Estimated by a model fitted to DFT

At the ML-estimated HSE06 level, a F interstitial beside Ga replacing a Zr atom in HfZrO4 in Pc (an ordered alloy) (remark: shallow levels aren't counted) shows a thermodynamic charge transition level (0/-2) from the valence band of 1.58 eV.

At the surrogate HSE06 level, the Cd_Ga-Te_N complex in wurtzite GaN (remark: shallow levels aren't counted) shows a ε(+3/+2) referenced to the valence band edge of 0.07 eV.